Estimates, from a fitted model

ML-estimated Hill shear modulus [GPa]:
Ba0.92Ni4Sb4.74Sn7.26 = 42.5
LaNi4B4 = 88
Ga2Ni (Cmce, no. 64) = 51
Lu3Si5 = 65
Ti3GaCN = 129
Al(MnC)2 (Cmmm) = 91
Co4S (Pm-3m) = 59
YbNi0.99Rh0.01 = 27.9